Estimated by a model fitted to DFT

At the ML-r2SCAN+rVV10 level, tetragonal SnO2(100) with a tetragonal W2B(001) overlayer (remark: this method failed a lab check: work of separation) shows a work of interfacial separation of 3.83 J/m^2. At the ML-r2SCAN+rVV10 level, I4/mcm Zr2Si(001) on F-43m YNiBi(100) (remark: this method failed a lab check: work of separation) shows a work of interfacial separation of 2.68 J/m^2.